{"formula": "Th2CrCu", "sg": "P4/mmm", "xc": "ML-r2SCAN", "net magnetic moment [μB per atom]": 0.001}
{"formula": "Hg8Cd3NbSe12", "sg": "P1", "xc": "ML-r2SCAN+rVV10", "density [g/cm³]": 7.22}
{"formula": "Hf3NiIr2Pd2Al", "sg": "Amm2", "xc": "ML-r2SCAN", "absorption of a small sphere in water (700 to 1350 nm) [μm²/μm³]": 4.91}
{"formula": "SrAg3GaTe4", "sg": "I222", "xc": "ML-r2SCAN", "net magnetic moment [μB per atom]": 0.000}
{"formula": "Mg9Zn6Cu3Ni8O9", "sg": "P-62m", "xc": "ML-r2SCAN", "plasmonic quality −ε1/ε2 at 633 nm": 0.11}
{"formula": "Ba4GeP4", "sg": "P42/nmc", "xc": "ML-r2SCAN+rVV10 and r2SCAN", "hole polaron binding [meV]": 42}
{"formula": "ScNbV2C4", "sg": "Pmc21", "xc": "ML-r2SCAN", "reflectance (dip in reflectance) [%]": 43.9}
{"formula": "Ba2Pd3Cu", "sg": "R-3m", "xc": "ML-r2SCAN", "lowest plasma frequency [eV]": 3.39}